Approximate values from a learned model for known or invented materials

Na5AgAs2 [P63/mmc], (10-10) surface by ML-r²SCAN+rVV10 → γ_surf 0.43 J m-2
Ra7Sr25O32 [R-3m], (10-11) surface by ML-DFT-r2SCAN → γ_surf 0.73 J m-2
Cu2HgZn5Al2Se10 [C2], (041) surface by ML-r²SCAN+rVV10 → γ_surf 0.55 J m-2
FePdPt [P-3m1], (0001) facet by ML-DFT-r2SCAN → γ_surf 1.17 J m-2